ML estimates for known or invented materials

According to ML-DFT (r2SCAN), AlGa₄Hf (P6/mmm) has a ρ_0λ product of 12 ×10⁻¹⁶ Ω m².

At the ML-DFT (r2SCAN) level, GaY₂LaSi (P4/nmm) shows a ρ_0λ product of 48 ×10⁻¹⁶ Ω m².

At the ML-DFT (r2SCAN) level, Ti₂La₃Si₂N₃ (I4/mmm) shows a ρ_0λ product of 41 ×10⁻¹⁶ Ω m².

At the ML-DFT (r2SCAN) level, MgHfZnO2 (I4mm) shows a ρ_0λ product of 23 ×10⁻¹⁶ Ω m².

At the ML-DFT (r2SCAN) level, ScTb₄S₇ (Cm) shows a ρ_0λ product of 62 ×10⁻¹⁶ Ω m².

According to ML-r2SCAN+rVV10, Pd6GaBi2 (C2/m) has a ρ_0λ product of 16 ×10⁻¹⁶ Ω m².

At the ML-DFT (r2SCAN) level, Pt₄Au₃MgSr₂ (P4̄m2) shows a ρ_0λ product of 22 ×10⁻¹⁶ Ω m².

According to ML-DFT (r2SCAN), Pt₂K₂Ge (C2/c) has a ρ_0λ product of 38 ×10⁻¹⁶ Ω m².